According to ML-r2SCAN+rVV10, calcium bromide fluoride (space group I2₁2₁2₁, orthorhombic) (remark: without LO-TO splitting) has an ω_max(Γ) of 356 cm⁻¹.